Calculated results with some random noise added

Crystal, System, Theory, Remark, Result
alpha-quartz silica, Li_i-V_Si pair, approximate hybrid DFT (HSE06), v_Si(-3) may not be converged, E_bind (positive if bound) for (V_Si–Li_i)²⁻ from V_Si³⁻ + Li_i¹⁺ 5.38 eV
diamond cubic silicon, Sb_Si-Pt_Si pair, approximate hybrid DFT (HSE06), -, E_bind (positive if bound) for Fermi level in the middle of the gap 0.32 eV